Machine-learning estimates.

BaSrZnBi<sub>2</sub> (Cmc2<sub>1</sub>, #36) by ML-r²SCAN+rVV10 -> hydrostatic bulk modulus 32 GPa
YMg<sub>8</sub>Ti<sub>4</sub> (I4/mmm, #139) by ML-r2SCAN -> absorption of a small sphere in water (400 to 700 nm) 16 μm²/μm³